These calculated values have been blurred a little, so none is exact

We ran approximate HSE06 hybrid DFT on Lu on Hf's site next to a vacancy of O in monoclinic HfO2 [P21/c] and found that its pairing energy (energy cost of separating the pair) for EF = Ev + Eg/2 is 0.87 eV.